Machine-learning estimates for possibly hypothetical materials:

ML-r²SCAN+U gives ZnFe2NbO6 (P1) an effective mass of a hole (m*h) of 17.8 m0. ML-DFT-r2SCAN gives SiSn₁₂GeO₁₆ (Cmm2, orthorhombic) an effective mass of a hole (m*h) of 2.37 m0.